ML-hybrid DFT (HSE06) predicts that TlEu(BO3)2 in C2/c has an estimated band gap E_g of 2.65 eV.
ML-DD-r2SCANH with spin-orbit coupling gives As12CuFe3Ti in P2/c, No. 13 an estimated band gap E_g of 0.38 eV.
ML-hybrid DFT (HSE06) gives CaZrNS in R3m an estimated band gap E_g of 0.00 eV.
ML-DD-RSH-CAM with spin-orbit coupling gives Ba3Li8O16Sc2W2Zn in P2_1/c, No. 14 an estimated band gap E_g of 2.35 eV.
ML-HSE06+D3 predicts that Ag3Fr4LiS2Se2 in P2, No. 3 has an estimated band gap E_g of 2.47 eV.
ML-G0W0 with spin-orbit coupling gives AgAlLa2Sb2Te2 in P-4m2, No. 115 an estimated band gap E_g of 0.78 eV.
ML-hybrid DFT (HSE06) predicts that C10H15NO2S in P2_1, No. 4 has an estimated band gap E_g of 5.34 eV.
ML-GW (G₀W₀@HSE06) gives AlBLi2S4 in I-4, No. 82 an estimated band gap E_g of 5.13 eV.